Within ML-r²SCAN+rVV10, amorphous Ti83Ge10Si7 oxide (remark: a learned potential made the glass) is found to have a formation energy of -3.1 eV/atom. Within ML-r²SCAN+rVV10, amorphous Zr96Si4 oxide (remark: a learned potential made the glass) is found to have a formation energy of -3.6 eV/atom. Within ML-r²SCAN+rVV10, Y₂O₃-doped HfO₂ glass (11.1 mol% Y₂O₃) (remark: a learned potential made the glass) is found to have a formation energy of -3.8 eV/atom. Within ML-r²SCAN+rVV10, Ga₈₂Te₁₄As₄ glass (remark: a learned potential made the glass) is found to have a formation energy of 0.0 eV/atom. Bi₂O₃/B₂O₃-doped TiO₂ glass (8.5 mol% Bi₂O₃ and 4.5 mol% B₂O₃) was studied in ML-r²SCAN+rVV10 (remark: a learned potential made the glass), where its formation energy equals -3.0 eV/atom. Nb₂O₅-Bi₂O₃-B₂O₃-SiO₂ glass (21.3 mol% Bi₂O₃, 14.8 mol% B₂O₃ and 14.8 mol% SiO₂, balance Nb₂O₅) was studied in ML-r²SCAN+rVV10 (remark: a learned potential made the glass), where its formation energy equals -2.5 eV/atom. Within ML-r²SCAN+rVV10, As₅₀Te₄₈Sn₂ glass (remark: a learned potential made the glass) is found to have a formation energy of 0.1 eV/atom. Within ML-r²SCAN, non-crystalline Ni₄₃Ti₃₀P₂₇ (remark: a learned potential made the glass) is found to have a formation energy of -0.7 eV/atom.